Estimates, from a fitted model

For each compound: ML-estimated Debye temperature [K]; ML-estimated highest phonon frequency [THz]
NaO12Sr2TbTi4 = 559, 24.8
GeCo3O = 345, 14.9
Ba$_3$CrFe$_6$Sb$_2$As$_6$ = 283, 8.77
CeP$_4$Au$_2$ = 241, 12.8
CeGe2Rh3 = 362, 8.71
YbGe13 = 289, 8.39
ZrB$_{66}$ = 1190, 35.0
Ti$_{2.36}$Zr$_{2.64}$Sn$_3$ = 317, 8.45
ScPrSn = 262, 6.38
LuGaCo$_2$ = 316, 8.16
K$_{0.95}$Ni$_{1.86}$Pt$_{0.03}$Se$_{1.97}$ = 204, 7.87
Ni$_{0.05}$Zr$_{0.4}$Cr$_{0.6}$Te$_3$ = 176, 7.39
NaZr6Bi2NiSb2 = 259, 7.98
RhIr$_{0.08}$Ge = 326, 8.54
Mg$_9$Sb$_6$S$_{22}$ = 281, 12.0
MgLiLu$_5$ = 182, 7.61